Estimates, from a fitted model

Columns: ML-estimated temperature of fusion [kelvins]; ML-estimated thermal conductivity [W/m·K]; ML-estimated Young's modulus [gigapascals]; ML-estimated Hill shear modulus [GPa]; ML-estimated coefficient of linear thermal expansion [10⁻⁶ K⁻¹]
BaMg: 909 16.4 25 10 19.2
Pr3Sc2Sb3P2: 2001 3.33 110 43 11.1
Al5Bi3S12: 1149 1.28 53 22 12.2
Cu6S2F4: 901 1.71 54 21 20.0
ZrP3: 1576 10.6 160 63 9.4
Bi3TeS4I7: 606 0.447 21 8 26.0
Ag2FeGeTe4: 845 0.89 38 14 8.4
SbCoBr2S: 731 1.06 34 13 20.0